Surrogate-model predictions for possibly hypothetical materials (not simulated directly)

* DyZnAsO (space group P4/nmm), (0 0 1) facet: ML-DFT (r2SCAN) (remark: 4f levels left out) E_vac − E_VBM 4.79 eV
* glassy Te0.49As0.3Si0.11Se0.1: ML-r2SCAN+D3 (remark: a learned potential made the glass) estimated E_gap (excl. tail states) 1.19 eV
* glassy Se0.56Te0.24Ge0.2: ML-r2SCAN+rVV10 (remark: a learned potential made the glass) E 15.1 GPa
* AcGdAl3CdAg2 (space group Cm): ML-DFT (r2SCAN) formation enthalpy -0.39 eV/atom